Estimates, from a fitted model

Columns: ML-estimated indentation hardness [gigapascals]; ML-estimated melting point [K]; ML-estimated thermal conductivity k [W/(m K)]; ML-estimated Debye temperature Θ_D [K]
Mg2 Se2 Yb1 2.81 1655 2.16 270
Ru1 Te3 3.68 1315 5.7 250
Ca5Au3O12V 5.3 1509 1.79 340
La1 O3 Sr1 Tl1 3.70 1573 1.29 250
lithium chlorate 1.62 498 1.71 350
Ga1 H2 N1 3.59 670 11.5 420
Gd3Nb4 2.15 1516 10.9 210
Cd8 N1 1.53 630 17.4 160
Ca₀.₉₃₁Mg₁.₈₅₄₉Ni₀.₂₀₆₁Al₀.₀₀₈ (P6₃/mmc) 2.16 892 34.6 340
S1 Se2 0.54 458 1.67 160
Ta₀.₈₉W₀.₁₁C 18.9 3714 33.9 580
Bi₁.₆₁In₀.₃₉Pt 3.17 924 11.2 170
Ni6 O1 2.72 1594 52 430
Nb3 Pd1 5.7 1843 10.8 310
LaRh3Si (Pm-3m) 4.47 1737 20.6 290
Au1 Cu1 Ge2 2.94 709 33.9 230
N5 Nb3 18.6 2077 12.0 610
PtSn₀.₈₅Sb₀.₁₂Bi₀.₀₂₈Te₀.₀₀₇ 6.0 1331 16.7 220
B2 In1 V5 10.5 1955 26.2 520
Ho1 La2 S7 Ta1 3.06 1783 0.72 280
Ba1 Ca1 Sn1 1.49 1520 1.06 200
Nb5GeB2 17.4 2652 33.1 530
Al4PbC4 8.2 1653 9.0 510
Ce2SnC 3.17 1688 3.59 230
As1 Cu1 Hg1 O3 2.31 885 1.28 210